Estimates for ideal, clean interfaces

| formula | method | remark | separation work [J m-2] |
|---|---|---|---|
| Hf3AlN(001) on a rhombohedral CuAlO2(11-20) substrate | surrogate r²SCAN+rVV10 | this method failed a lab check: work of separation | 2 |
| AuSn4(010) on a cubic TaN(100) substrate | surrogate r²SCAN+rVV10 | - | 1.2 |
| CuAl2(101) on a Pd3Sn(100) substrate | surrogate r²SCAN+rVV10 | - | 3.9 |
| Ni3P(101) on a FeAl3Si2(110) substrate | surrogate r²SCAN+rVV10 | - | 3.6 |
| Pt2Si(100) on an InTe(111) substrate | surrogate r²SCAN+rVV10 | - | 2 |
| LaPd3(100) on a SrNbO3(101) substrate | surrogate r²SCAN+rVV10 | - | 2.8 |
| Sr2NBr(0001) on a PrNbO4(22-1) substrate | surrogate r²SCAN+rVV10 | - | 0.6 |
| Pt2Si3(10-10) on a MnSb(10-10) substrate | surrogate r²SCAN+rVV10 | - | 1.5 |
| Hf5Ge3(10-10) on a NbIr(100) substrate | surrogate r²SCAN+rVV10 | - | 5.2 |
| HfSi(001) on a Gd2BiO2(101) substrate | surrogate r²SCAN+rVV10 | - | 1.9 |
| F-43m TiPtGe(110) on Pca21 ZrO2(110) | surrogate r²SCAN+rVV10 | - | 2.2 |
| P21/c MoO2(10-1) on Fm-3m Au(110) | surrogate r²SCAN+rVV10 | - | 0.8 |
| Cu2CdGeTe4(001) on a RbSmS2(10-14) substrate | surrogate r²SCAN+rVV10 | - | 0.6 |
| Bi2O2Te(103) on an AgAlS2(101) substrate | surrogate r²SCAN+rVV10 | - | 0.8 |
| TiW(100) [bcc (100)] on a PtS2(0001) substrate | surrogate r²SCAN+rVV10 | this method failed a lab check: work of separation | 3.7 |
| Fd-3m LuRh2(111) on Im-3m K(110) | surrogate r²SCAN+rVV10 | - | 1.3 |
| Ta3AlC2(0001) on a VRh3(111) substrate | surrogate r²SCAN+rVV10 | - | 5.7 |
| Pd3Sn(111) on a Ni3Si(100) substrate | surrogate r²SCAN+rVV10 | - | 3.9 |
| Cs2SnCl6(111) on a CdBr2(0001) substrate | surrogate r²SCAN+rVV10 | - | 0.2 |
| Ca(111) on a W2C(101) substrate | surrogate r²SCAN+rVV10 | - | 2.6 |
| CoB(110) on a Na(100) substrate | surrogate r²SCAN+rVV10 | - | 1.8 |
| Fd-3m LaRh2(110) on Im-3m Mo(100) | surrogate r²SCAN+rVV10 | - | 4.3 |
| Fm-3m ThN(100) on Fm-3m Cu(111) | surrogate r²SCAN+rVV10 | - | 2.4 |
| Ti3SiC2(0001) on a Tl2O(0001) substrate | surrogate r²SCAN+rVV10 | this method failed a lab check: work of separation | 1.7 |